Surrogate-model predictions

| crystal | space group | system | functional | remark | result |
|---|---|---|---|---|---|
| baddeleyite (ZrO2) | - | Ba-Si pair (Ba_{Zr}–Si_{Zr}) | surrogate DFT-HSE06 | shallow levels aren't counted | transition level (2-/0) above Ev 1.89 eV |
| HfO2 | Pca21 | interstitial Co next to interstitial F | surrogate DFT-HSE06 | shallow levels aren't counted | double donor level (+/2+) above Ev 1.79 eV |
| wurtzite ZnO | P63mc | I on O's site next to interstitial Zn | ML-DFT-HSE06 | shallow levels aren't counted | double donor level (+/2+) above Ev 2.39 eV |
| zinc-blende GaAs | F-43m | Na on Ga's site next to Zn on Ga's site | ML-predicted DFT-HSE06 | shallow levels aren't counted | acceptor level (-/0) above Ev 0.13 eV |
| diamond (C) | - | Ge-Te pair (Ge_{C}–Te_{C}) | estimated DFT-HSE06 | shallow levels aren't counted | donor level (0/+) above Ev 3.18 eV |
| ordered Hf0.5Zr0.5O2 | Pc | W-vacancy pair (W_{Hf}–v_{Zr}), compositionally ordered alloy | ML-DFT-HSE06 | shallow levels aren't counted | transition level (2-/+) above Ev 1.51 eV |
| α-quartz SiO2 | P3221 | Br on O's site next to F on O's site | surrogate DFT-HSE06 | shallow levels aren't counted | transition level (2-/0) above Ev 6.86 eV |
| Ge-I | - | Sb-Li pair (Sb_{Ge}–Li_{i}) | estimated DFT-HSE06 | shallow levels aren't counted | transition level (0/2+) above Ev 0.64 eV |